1. CdTe0.9375S0.0625/Cd0.5625Zn0.4375Te heterojunction, (110) orientation, at the in-plane lattice constant of GaAs: ML-HSE06 with spin–orbit coupling (remark: this method failed a lab check) conduction band step from CdS0.0625Te0.9375 to Zn0.4375Cd0.5625Te 0.45 eV
2. InP/GaSb0.125As0.875 heterojunction, (001) orientation, at the in-plane lattice constant of GaAs: ML-HSE06 with spin–orbit coupling (remark: this method failed a lab check) conduction band step from InP to GaAs0.875Sb0.125 0.11 eV
3. Zn0.8125Cd0.1875S0.625Se0.375/Al heterojunction, (110) orientation, at the in-plane lattice constant of Ge: ML-HSE06 with spin–orbit coupling (remark: this method failed a lab check) conduction band step from Zn0.8125Cd0.1875S0.625Se0.375 to Al 0.33 eV
4. In0.3125Ga0.6875As0.6875P0.3125/Hg0.25Mg0.75S0.75Te0.25 heterojunction, (001) orientation, at the in-plane lattice constant of InAs0.0625P0.9375: ML-HSE06 with spin–orbit coupling (remark: this method failed a lab check) conduction band step from In0.3125Ga0.6875As0.6875P0.3125 to Hg0.25Mg0.75S0.75Te0.25 0.25 eV
5. GaP0.125As0.875/Ge0.375Si0.625 heterojunction, (001) orientation, at the in-plane lattice constant of Si0.5Ge0.5: ML-HSE06 with spin–orbit coupling (remark: this method failed a lab check) conduction band step from GaAs0.875P0.125 to Si0.625Ge0.375 -0.34 eV
6. In0.25Ga0.75P/GaAs on GaAs0.75P0.25(110): ML-HSE06 with spin–orbit coupling (remark: this method failed a lab check) conduction band step from In0.25Ga0.75P to GaAs -0.21 eV
7. Ga0.125Al0.875N/Ga0.9375In0.0625N heterojunction, (0001) orientation, at the in-plane lattice constant of AlN: ML-HSE06 with spin–orbit coupling (remark: this method failed a lab check) conduction band step from Al0.875Ga0.125N to In0.0625Ga0.9375N -1.39 eV
8. In0.875Ga0.125As/Al0.625Ga0.375As0.5Sb0.5 on InP(001): ML-HSE06 with spin–orbit coupling (remark: this method failed a lab check) conduction band step from In0.875Ga0.125As to Al0.625Ga0.375As0.5Sb0.5 1.19 eV
9. AlP0.4375As0.5625/Ge heterojunction, (001) orientation, at the in-plane lattice constant of Ge: ML-HSE06 with spin–orbit coupling (remark: this method failed a lab check) conduction band step from AlAs0.5625P0.4375 to Ge 0.23 eV
10. CdS0.75Te0.25/Zn0.5Cd0.5Se0.25Te0.75 on InP(001): ML-HSE06 with spin–orbit coupling (remark: this method failed a lab check) conduction band step from CdS0.75Te0.25 to Zn0.5Cd0.5Se0.25Te0.75 0.69 eV
11. GaP0.625As0.375/Cd0.625Zn0.375S heterojunction, (001) orientation, at the in-plane lattice constant of GaAs: ML-HSE06 with spin–orbit coupling (remark: this method failed a lab check) conduction band step from GaAs0.375P0.625 to Zn0.375Cd0.625S -0.58 eV
12. Ga0.625In0.375As/AlSb0.75P0.25 heterojunction, (110) orientation, at the in-plane lattice constant of In0.375Al0.625As0.375P0.625: ML-HSE06 with spin–orbit coupling (remark: this method failed a lab check) conduction band step from In0.375Ga0.625As to AlP0.25Sb0.75 0.17 eV
13. AlSb0.5As0.5/Al0.9375In0.0625As heterojunction, (001) orientation, at the in-plane lattice constant of In0.25Ga0.75As: ML-HSE06 with spin–orbit coupling (remark: this method failed a lab check) conduction band step from AlAs0.5Sb0.5 to In0.0625Al0.9375As -0.09 eV
14. In0.125Al0.0625Ga0.8125As/Ga0.875Al0.125As heterojunction, (001) orientation, at the in-plane lattice constant of GaAs: ML-HSE06 with spin–orbit coupling (remark: this method failed a lab check) conduction band step from In0.125Al0.0625Ga0.8125As to Al0.125Ga0.875As 0.17 eV
15. GaSb/Al0.4375In0.5625As heterojunction, (001) orientation, at the in-plane lattice constant of In0.9375Ga0.0625P: ML-HSE06 with spin–orbit coupling (remark: this method failed a lab check) conduction band step from GaSb to In0.5625Al0.4375As -0.44 eV
16. GaSb/Al0.25Ga0.75As0.375Sb0.625 heterojunction, (001) orientation, at the in-plane lattice constant of GaSb: ML-HSE06 with spin–orbit coupling (remark: this method failed a lab check) conduction band step from GaSb to Al0.25Ga0.75As0.375Sb0.625 -0.15 eV
17. InP0.8125Sb0.1875/Al0.3125Ga0.6875As0.25Sb0.75 on InP(001): ML-HSE06 with spin–orbit coupling (remark: this method failed a lab check) conduction band step from InP0.8125Sb0.1875 to Al0.3125Ga0.6875As0.25Sb0.75 0.71 eV
18. ZnSe/AlAs heterojunction, (110) orientation, at the in-plane lattice constant of MgS0.5Se0.5: ML-HSE06 with spin–orbit coupling (remark: this method failed a lab check) conduction band step from ZnSe to AlAs 0.40 eV
19. GaAs0.9375P0.0625/Ge on GaAs(001): ML-HSE06 with spin–orbit coupling (remark: this method failed a lab check) conduction band step from GaAs0.9375P0.0625 to Ge -0.03 eV
20. Cd0.5Hg0.5S/In0.5625Ga0.4375As0.625P0.375 heterojunction, (001) orientation, at the in-plane lattice constant of GaP0.3125Sb0.6875: ML-HSE06 with spin–orbit coupling (remark: this method failed a lab check) conduction band step from Hg0.5Cd0.5S to In0.5625Ga0.4375As0.625P0.375 0.52 eV
21. In0.4375Ga0.5625As0.6875P0.3125/In0.125Al0.875As on GaAs(110): ML-HSE06 with spin–orbit coupling (remark: this method failed a lab check) conduction band step from In0.4375Ga0.5625As0.6875P0.3125 to In0.125Al0.875As 0.22 eV
22. GaN/In0.125Al0.25Ga0.625N on GaN(10−10): ML-HSE06 with spin–orbit coupling (remark: this method failed a lab check) conduction band step from GaN to In0.125Al0.25Ga0.625N -0.08 eV
23. Ga0.625In0.375As/In0.375Al0.3125Ga0.3125As heterojunction, (001) orientation, at the in-plane lattice constant of InP: ML-HSE06 with spin–orbit coupling (remark: this method failed a lab check) conduction band step from In0.375Ga0.625As to In0.375Al0.3125Ga0.3125As 0.32 eV
24. In0.0625Al0.9375As0.6875Sb0.3125/AlAs0.375Sb0.625 on InP(001): ML-HSE06 with spin–orbit coupling (remark: this method failed a lab check) conduction band step from In0.0625Al0.9375As0.6875Sb0.3125 to AlAs0.375Sb0.625 0.08 eV